Estimates, from a fitted model

For each compound: ML-estimated work function [electron volts]; ML-estimated thermal conductivity [W m⁻¹ K⁻¹]; ML-estimated melting temperature T_m [K]
CH6NSi0.5Ge0.5Br3 4.8 1.00 414
Bi2SbSi27Te9 4.8 3.50 1080
LaSb4.263As1.827 4.2 6.1 1005
CsGeS3 4.6 1.02 824
Ga3O4 3.6 12.2 1929
Sr8Al13.11Si32.89 3.8 14.5 1198
Mo0.92W0.08 4.5 133 2792
LaO0.3516B5.5084 3.0 58 2850
Ir0.75Co0.25 [Fm-3m] 5.3 71 2124
GaSnTe 4.6 6.3 883
Y0.33Ca0.67B6 [Pm-3m] 3.3 24.3 2551
N0.9As0.1 5.4 2.85 256
Mn2O 4.0 9.9 1634
BaSeAgF 4.6 1.24 1376
Mn2S6Sn 5.0 3.90 1107
Nb2O4Si 4.1 4.81 1854